C2ClKO4Sn (space group P21/c) by ML-r2SCAN+rVV10 => F_vib including zero-point energy at 1000 K -238 meV atom⁻¹
AsGe2Ni2 (space group P4/mbm) by ML-r2SCAN => F_vib including zero-point energy at 1000 K -398 meV atom⁻¹
Ca2GeN15Si7Y3 (space group Pmn21) by ML-r2SCAN => F_vib including zero-point energy at 1000 K -138 meV atom⁻¹
CdCsNdTe3 (space group Cmcm) by ML-r2SCAN+rVV10 => F_vib including zero-point energy at 1000 K -567 meV atom⁻¹
F6MnO2V (space group P-1) by ML-r2SCAN+U => F_vib including zero-point energy at 1000 K -242 meV atom⁻¹
F5FeNi (space group C2/c) by ML-r2SCAN+U => F_vib including zero-point energy at 1000 K -265 meV atom⁻¹
F15Ho4Li3 (space group Pmma) by ML-r2SCAN => F_vib including zero-point energy at 1000 K -269 meV atom⁻¹
BaCaMgSb2 (space group Cmc21) by ML-r2SCAN+rVV10 => F_vib including zero-point energy at 1000 K -468 meV atom⁻¹
HfCrSi (space group Pnma) by ML-r2SCAN => F_vib including zero-point energy at 1000 K -323 meV atom⁻¹
O7RaSrTa2 (space group Fm-3m) by ML-r2SCAN => F_vib including zero-point energy at 1000 K -271 meV atom⁻¹
Rb4SrMgNp2Te8 (space group C2/m) by ML-r2SCAN+rVV10 => F_vib including zero-point energy at 1000 K -552 meV atom⁻¹
PbTiAsO4 (space group P-1) by ML-r2SCAN => F_vib including zero-point energy at 1000 K -272 meV atom⁻¹